Estimates, from a fitted model

Columns: ML-estimated band gap [eV]; ML-estimated energy of formation [eV/atom]; ML-estimated average volume per atom [Å³]
Ba6BClO7 4.1 -3.00 20.8
PrLaS3 2.2 -2.41 24.5
Rb2AgBiBr5.8I0.2 2.1 -1.20 35.5
orthorhombic Ca3Dy2As4S16 [Pbcn, no. 60] 2.3 -1.07 23.5
Sr2MnO2Cu1.5S1.98Se0.02 1.7 -1.93 16.18
CdSF 2.8 -1.41 17.94
tetragonal Rb2O0.02Te0.98I6 [P4/mnc, no. 128] 1.4 -0.82 43.0
Ca2Si0.01Sn0.99O4 5.1 -2.85 12.97
C2Al2GeS6 3.0 -0.54 23.0
Ge0.95Cd0.05 0.60 0.03 22.8
Ta0.6BiSb0.4O4 2.9 -2.01 13.64
Mn2SSe 2.9 -0.91 22.1
K3ScCl6 5.3 -2.35 29.2
WS0.1Se1.9 1.6 -0.64 20.1
InP0.97As0.03 1.3 -0.36 25.4
Rb3PrI6 3.6 -1.69 48.4